trigonal Co6Ir48B (P3m1, No. 156), (0001) surface
functional: ML-r2SCAN
electron work function: 5.52 eV